Estimated by a model fitted to DFT

{"formula": "C2/m NbAs2(001) on C2/m Ni3Sn4(100)", "xc": "ML-r²SCAN+rVV10", "ideal work of separation [J/m^2]": 2.67}
{"formula": "Sr2In2O5 (100) with a zinc indium selenide (100) overlayer", "xc": "ML-r²SCAN+rVV10", "ideal work of separation [J/m^2]": 1.25}
{"formula": "chromium nitride (100) with an AuSn (10-10) overlayer", "xc": "ML-r²SCAN+rVV10", "remark": "this method failed a lab check: work of separation", "ideal work of separation [J/m^2]": 1.07}
{"formula": "osmium (0001)/tungsten dioxide (111) interface", "xc": "ML-r²SCAN+rVV10", "remark": "this method has passed no lab check, and failed one on pairs that react", "ideal work of separation [J/m^2]": 3.01}
{"formula": "zinc monoarsenide (001) with a gold (111) overlayer", "xc": "ML-r²SCAN+rVV10", "remark": "this method failed a lab check: work of separation", "ideal work of separation [J/m^2]": 1.26}
{"formula": "lithium triborate (100) with a Lu2WO6 (001) overlayer", "xc": "ML-r²SCAN+rVV10", "ideal work of separation [J/m^2]": 2.18}
{"formula": "AgCd2GaS4 (100) with an indium monotelluride (100) overlayer", "xc": "ML-r²SCAN+rVV10", "remark": "this method failed a lab check: work of separation", "ideal work of separation [J/m^2]": 0.52}
{"formula": "TiGa3 (112) with a Pt3Si (11-1) overlayer", "xc": "ML-r²SCAN+rVV10", "ideal work of separation [J/m^2]": 3.39}